crystal; space group; functional; bulk modulus B [GPa]
Gd5GaS4; I4/m; ML-r2SCAN; 83
Ca2NiPtO6; Cm; ML-r2SCAN+U; 124
FeNi8; I4/mmm; ML-r2SCAN; 221
BiCdVO5; Pna21; ML-r2SCAN; 70
CaRhGe3; I4mm; ML-r2SCAN; 93
YGa2Fe11Co6Ni; R3m; ML-r2SCAN; 154
CaGa2O4; Imma; ML-r2SCAN; 159
Ag(NH3)I; P21/m; ML-r2SCAN+rVV10; 16
YScFe3C3O; Cmcm; ML-r2SCAN; 174
Y8NP3S3; P-1; ML-r2SCAN; 87
K9Y4Al12Cu3Ru2; P1; ML-r2SCAN; 25
MnPd3; I4/mmm; ML-r2SCAN; 163